Estimated by a model fitted to DFT

According to ML-r2SCAN+rVV10, C15 NdPt₂ (110) on a fcc Ni (110) substrate has a work of separation of 3.51 J/m².
According to ML-r2SCAN+rVV10, L12 HfIr₃ (100) on a SiO₂ (001) [P4₁2₁2] substrate (remark: this method failed a lab check: work of separation) has a work of separation of 2.7 J/m².
According to ML-r2SCAN+rVV10, Pm-3m ZrIr3(111) on Fm-3m LaBi(100) has a work of separation of 2.42 J/m².
According to ML-r2SCAN+rVV10, Pm-3m TaIr3(100) on Im-3m Ra(100) has a work of separation of 1.96 J/m².
According to ML-r2SCAN+rVV10, orthorhombic Zr₂Se (100) on a β-W (110) substrate has a work of separation of 2.81 J/m².
At the ML-r2SCAN+rVV10 level, R-3m KPrS2(0001) on R-3m BaTiF6(11-20) shows a work of separation of 0.39 J/m².
At the ML-r2SCAN+rVV10 level, Bi (0001) in contact with Ta-terminated ε-Fe2N-structured Ta₂N (10−11) (remark: this method has passed no lab check, and failed one on pairs that react) shows a work of separation of 2.57 J/m².
According to ML-r2SCAN+rVV10, rhombohedral TlSbTe₂ (0001) on a cubic CuI (111)B substrate has a work of separation of 0.25 J/m².
According to ML-r2SCAN+rVV10, C15 HfMo₂ (100) on a kesterite Cu₂ZnSnS₄ (001) substrate (remark: this method failed a lab check: work of separation) has a work of separation of 3.88 J/m².
At the ML-r2SCAN+rVV10 level, orthorhombic RuB₂ (001) on a trigonal SrZn₂P₂ (0001) substrate (remark: this method failed a lab check: work of separation) shows a work of separation of 2.32 J/m².
According to ML-r2SCAN+rVV10, Fd-3m LaRu2(110) on Pnma Cr3C(011) has a work of separation of 4.72 J/m².
According to ML-r2SCAN+rVV10, orthorhombic Co₂Si (001) on a β′-TaRu (110) substrate has a work of separation of 4.57 J/m².
According to ML-r2SCAN+rVV10, cubic ZnSe (110) on a rhombohedral NaLuS₂ (10-14) substrate has a work of separation of 0.54 J/m².
According to ML-r2SCAN+rVV10, P4132 Nb3Al2C(100) on Fm-3m HfN(100) has a work of separation of 3.43 J/m².
At the ML-r2SCAN+rVV10 level, orthorhombic BaMgF₄ (010) on a cubic GeTe (100) substrate shows a work of separation of 0.33 J/m².
According to ML-r2SCAN+rVV10, cubic SrMg (100) on a tetragonal YSi₂ (001) substrate has a work of separation of 1.94 J/m².
According to ML-r2SCAN+rVV10, cubic YMg (100) on a rhombohedral Ca₂AsI (10-11) substrate (remark: this method failed a lab check: work of separation) has a work of separation of 0.87 J/m².
According to ML-r2SCAN+rVV10, Fm-3m GeTe(100) on Fm-3m RbBr(100) has a work of separation of 0.19 J/m².
According to ML-r2SCAN+rVV10, B2 TiRe (100) on a cubic TiIr₃ (100) substrate has a work of separation of 5.68 J/m².
At the ML-r2SCAN+rVV10 level, hexagonal SrPd₅ (11-21) on a rhombohedral AlF₃ (01-12) substrate (remark: this method failed a lab check: work of separation) shows a work of separation of 0.63 J/m².
At the ML-r2SCAN+rVV10 level, Ti(0001) on Ni2B(101) (CuAl2 structure) (remark: this method has passed no lab check, and failed one on pairs that react) shows a work of separation of 5.33 J/m².
At the ML-r2SCAN+rVV10 level, hexagonal Co (0001) on a fcc Au (110) substrate shows a work of separation of 2.82 J/m².
At the ML-r2SCAN+rVV10 level, cubic LuPd (100) on a cubic Ca (111) substrate shows a work of separation of 2.44 J/m².
At the ML-r2SCAN+rVV10 level, hexagonal Ti₅Si₃ (10-10) on a bcc K (100) substrate shows a work of separation of 1.01 J/m².
According to ML-r2SCAN+rVV10, hexagonal NbSi₂ (10-10) on a Td-WTe₂ (001) substrate has a work of separation of 1.23 J/m².
At the ML-r2SCAN+rVV10 level, Cmcm Pd3Te2(010) on P-6m2 MoP(10-11) shows a work of separation of 2.4 J/m².
At the ML-r2SCAN+rVV10 level, Tl (0001) in contact with Co-terminated FeSi-structured CoSi (111) (remark: this method has passed no lab check, and failed one on pairs that react) shows a work of separation of 1.52 J/m².
At the ML-r2SCAN+rVV10 level, cubic LaPb₃ (110) on a L21 Co₂FeAl (111) substrate shows a work of separation of 2.64 J/m².
At the ML-r2SCAN+rVV10 level, body-centered tetragonal In (101) on a cubic AcH₂ (110) substrate shows a work of separation of 1.29 J/m².
At the ML-r2SCAN+rVV10 level, Fm-3m TaN(100) on R-3m Ti8C5(01-12) shows a work of separation of 4.53 J/m².
According to ML-r2SCAN+rVV10, tetragonal V₈N (100) on a tetragonal MnAl (001) substrate has a work of separation of 4.73 J/m².
At the ML-r2SCAN+rVV10 level, bcc Na (111) on a rhombohedral RbDyO₂ (0001) substrate (remark: this method failed a lab check: work of separation) shows a work of separation of 0.5 J/m².